Machine-learning estimates, not calculations

[ML-estimated HSE06] wurtzite GaN, complex of S at a site normally held by N and one Nb atom in place of a host Ga atom at nearest-neighbour separation: binding energy of the complex formed via Nb_Ga(+1) + S_N(+1) → Nb_Ga–S_N(+2) = -0.42 eV
[surrogate HSE06] 4H-SiC, substitutional C on the Si sublattice paired with Mn replacing a Si atom (remark: shallow levels aren't counted): thermodynamic charge transition level (0/-1) from the valence band = 1.61 eV
[ML-predicted HSE06] Al2O3 (space group C2/m), Ta_int(+4), θ-phase: migration barrier = 1.87 eV
[ML-HSE06] HfO2 (space group Pca21), substitutional Sc on the Hf site adjacent to the Si_Hf substitutional defect: energy gain upon Sc_Hf(-1) + Si_Hf(0) → Sc_Hf–Si_Hf(-1) = 0.19 eV